Q: What does ML-DFT-r2SCAN give for Rh3Ba2CuIn3 (P-62m)?
A: The absorptive part of the interband relative permittivity at 1 eV is 33.0.

Q: What does ML-DFT-r2SCAN give for LaPt2Ga3 (Cmcm, #63)?
A: The absorptive part of the interband relative permittivity at 1 eV is 31.9.

Q: What does ML-DFT-r2SCAN give for CaMnAg6 (Pm-3, #200)?
A: The absorptive part of the interband relative permittivity at 1 eV is 35.6.

Q: What does ML-DFT-r2SCAN give for Zr20AgMo3Au9 (R3)?
A: The absorptive part of the interband relative permittivity at 1 eV is 45.8.

Task: estimate the ML-DFT-r2SCAN result for MgBe2CoRh5 (Pc, #7).
Answer: absorptive part of the interband relative permittivity at 1 eV 52.7

Task: estimate the ML-DFT-r2SCAN result for CaAgAl11 (C2/m).
Answer: absorptive part of the interband relative permittivity at 1 eV 83

Task: estimate the ML-DFT-r2SCAN result for Ir2Ga (P63/mmc).
Answer: absorptive part of the interband relative permittivity at 1 eV 30.4

Q: What does ML-DFT-r2SCAN give for BaMg2Pt2 (F-43m)?
A: The absorptive part of the interband relative permittivity at 1 eV is 27.2.

Task: estimate the ML-DFT-r2SCAN result for Os5As7 (C2/m, #12).
Answer: absorptive part of the interband relative permittivity at 1 eV 14.0

Q: What does ML-DFT-r2SCAN give for Si2Cu2Au (C2/m, #12)?
A: The absorptive part of the interband relative permittivity at 1 eV is 28.3.

Q: What does ML-DFT-r2SCAN give for La10Ge15Pd5Pt8Au12 (P-4m2, #115)?
A: The absorptive part of the interband relative permittivity at 1 eV is 26.7.

Q: What does ML-DFT-r2SCAN give for ThLaSe12 (P4/mmm, #123)?
A: The absorptive part of the interband relative permittivity at 1 eV is 8.8.

Task: estimate the ML-DFT-r2SCAN result for MgSc2Ge2Au (Pmmn).
Answer: absorptive part of the interband relative permittivity at 1 eV 22.4

Q: What does ML-DFT-r2SCAN give for PdSc6Ga8 (R-3, #148)?
A: The absorptive part of the interband relative permittivity at 1 eV is 37.6.

Q: What does ML-DFT-r2SCAN give for VAg6Cu5 (Cmmm, #65)?
A: The absorptive part of the interband relative permittivity at 1 eV is 55.3.

Q: What does ML-DFT-r2SCAN give for Ba2Au3Ti (Imm2)?
A: The absorptive part of the interband relative permittivity at 1 eV is 26.8.